Estimates, from a fitted model

Columns: ML-estimated room-temperature thermal conductivity [W/(m K)]; ML-estimated shear modulus [gigapascals]
Zr1.12Ir0.833Rh0.147Sb0.9 (F-43m, #216) = 5.9 71
Nd2SrZnS5 = 1.08 34.9
CaS0.94Se0.06 = 10.0 42.2
BeZn2.5Hg0.5Te4 = 1.77 25.2
HoRhSb = 10.2 49.5
Sm3Al0.75Ga4.25O12 = 3.93 77
InSb0.08As0.92 = 9.9 28.0
Rb2Cd5P4 = 1.95 21.5
Na0.04S2.95Ga1.96 = 2.52 24.1
NbCu3S3.69Se0.31 = 3.16 25.8
Sc0.94Lu1.06Si2O7 = 6.2 72
Mg2Ge0.71Si0.29 = 3.88 47.3
SrCdO2 = 4.08 54
Mn0.7Ni1.3S2 = 4.07 42.7
ZnSi2Ag2P4 = 2.20 40.7
Sr3GeAs = 0.93 23.3
MgZn2Sb2 = 2.04 19.9
MgGeAs2 = 8.4 27.4
Nd0.55Y0.45Se = 17.8 31.4
YCd2Bi2 = 8.6 21.3
Ba0.46Sr0.54SnO3 = 3.80 94
LiMg6In6GaSe17 = 1.80 16.8
NaLaTe2 (Fm-3m, #225) = 1.60 15.8
Nd2NiRh2O7 = 2.96 66